Estimates, from a fitted model

Columns: ML-estimated Debye temperature θ_D [K]; ML-estimated mean atomic volume [Å³]; ML-estimated bulk modulus [gigapascals]; ML-estimated melting point [K]; ML-estimated Young's modulus [gigapascals]
TiSnOs2: 364 15.37 237 2300 310
Zr2Be: 355 18.46 98 1600 120
SnB2: 515 12.39 126 1400 220
Pr0.7Sc0.3MnSi: 356 18.95 85 1600 130
LuAl2Ag5: 239 17.66 97 1200 100
Bi3.92Sb0.08Se3: 157 30.0 45.2 870 49
Sn6V6Zr: 403 17.94 127 1600 200
EuTe13: 142 33.2 27.2 740 37
DyCr6Sn6: 341 18.43 86 1400 130
Y0.9Gd0.1NiC2: 543 12.12 157 1800 230
W3S3O2: 278 15.59 113 1700 160
CeVB4: 691 10.59 199 2400 360
Er2.78Ca2.22Ge4: 291 23.5 69 1800 110
CoBr3: 147 26.4 14.9 500 23
H11B5NC3: 389 8.90 14.9 440 21
Lu0.25Yb4.75Pb3: 151 30.5 43.8 1400 55